Surrogate-model predictions.

| compound | space group | system | theory | remark | result |
|---|---|---|---|---|---|
| Y6PoN12 | P2_1/m | - | ML-r2SCAN shifted to the HSE06 gap | - | onset of direct absorption at 1 per μm 1.69 eV |
| AgTe2 | Pa-3 | - | ML-r2SCAN | - | interband ε2 (5 eV) 5.97 |
| Ta3V12PtO32 | Amm2 | - | ML-r2SCAN+U | - | largest atomic moment 1.23 μB |
| Ti3Co3InGe2 | P-62m | - | ML-r2SCAN | - | magnetisation 0.007 T |
| Sr2In2Al | C2/m | - | ML-r2SCAN | - | interband ε2 (1 eV) 21.1 |
| Ca3Ag12In | P4/mmm | - | ML-r2SCAN | - | colour CIELAB (L*) 91.5 |
| SrS2 (001) (I4/mcm) on SnSe (010) (Cmcm) | - | - | ML-r2SCAN+rVV10 | - | shortest distance across 2.96 Å |
| BaTa2O3(VO4)2 | R-3c | - | ML-HSE06 | - | volume 15.9 Å³ per atom |
| ScGaS3Se8 | R3m | - | ML-r2SCAN | - | vibrational free energy (1000 K) -421 meV/atom |
| PtMn2S4 | Fd-3m | - | ML-r2SCAN | - | wavelength (dip in reflectance) 531 nm |
| PbPd7O16 | Immm | at T = 300 K | ML-r2SCAN | - | four phonon percent of heat carrying phonons scattering 4.01 |
| amorphous Al63La37 oxynitride with 36% N | - | - | ML-r2SCAN+rVV10 | a learned potential made the glass | mean bond length 2.171 Å |
| ZrNiAs2 | P4/nmm | - | ML-r2SCAN | - | resistivity times mean free path along best axis 15.3 ×10⁻¹⁶ Ω m² |
| Sr2TiIr3Ge4 | P-4m2 | - | ML-r2SCAN | - | states at Fermi level 0.598 per eV per atom |
| Cs2RuOF5 | I4mm | - | ML-r2SCAN+U | - | hole mass (in the ab plane) 32 m_e |
| NiZnIn2 | Imm2 | - | ML-r2SCAN | - | elastic constant (C44) 36.6 GPa |
| BaPtSiIn | R3m | - | ML-r2SCAN | - | reflectance (dip in reflectance) 32.2 % |
| Ca8Fe3Si8Pt | P6/mmm | - | ML-r2SCAN | - | reflectance (633 nm) 45.6 % |
| CuNiAu3 | P2/m | - | ML-r2SCAN | - | spin polarisation at Fermi level -24 % |
| Hf2Ta2C3Se2 | P-3m1 | - | ML-r2SCAN | - | permittivity at 633 nm (ε2) 8.6 |
| CsLiSiSe3 | C2/c | - | ML-r2SCAN+rVV10 | - | electron density of states mass 1.28 m_e |
| La2PdAu3Al4 | P-4m2 | - | ML-r2SCAN | - | resistivity times mean free path 14.6 ×10⁻¹⁶ Ω m² |
| BaNdCdO2(AlO3) | P4bm | - | ML-r2SCAN and HSE06 | - | largest thickness coupling k2 6.68 % |
| Al2Co4O9 | P-1 | - | ML-r2SCAN+U | - | Young's modulus 362 GPa |
| RbZnCl3 | P6_3/mmc | - | ML-r2SCAN | - | electron polaron binding 89 meV |
| MgAl2Te2S2 | P2/m | at 300 K | ML-r2SCAN+rVV10 | - | lattice thermal diffusivity 2.78 mm²/s |
| Sr3RhGa | Pmmn | - | ML-r2SCAN | - | absorption of a small sphere in water (700 to 1350 nm) 8.46 μm²/μm³ |
| Co8MnS8 | Fm-3m | - | ML-r2SCAN | - | hydrostatic bulk modulus 98 GPa |
| K2PtCl4 (201) (P4/mmm) on AlF3 (11-20) (R-3c), coincidence cell 3 | - | - | ML-r2SCAN+rVV10 with HSE06 band edges | - | conduction offset (film less substrate) -1.43 eV |
| FrAsO3 | R-3 | - | ML-r2SCAN + SOC | - | valence spin splitting coefficient α 0.0000 eV Å |
| SrAuGa | P2_13 | - | ML-r2SCAN+rVV10 | - | daylight through a 10 nm film 26.3 % |
| Na3P (0001) (P6_3/mmc) on InSe (0001) (P6_3/mmc), coincidence cell 2 | - | - | ML-r2SCAN+rVV10 | - | interface dipole -1.69 eV |